24.4Ga₂O₃–23.7In₂O₃–29.6ZrO₂–22.2MgO glass (mol%) was studied in ML-r2SCAN+rVV10 (remark: a learned potential made the glass), where its E-modulus equals 116 GPa.
Within ML-r2SCAN+rVV10, Sr(111) bonded to CoSi(001) (remark: this method failed a lab check) is found to have an ideal work of separation of 2.19 J/m^2.
Within ML-r²SCAN, Co in dilute solid solution in Nb is found to have a heat of solution ΔH_sol from the pure element of 0.27 eV.
Eu₃Ge₂As₄ [P2₁/c, no. 14] was studied in ML-r2SCAN+rVV10, where its bulk modulus B equals 52 GPa.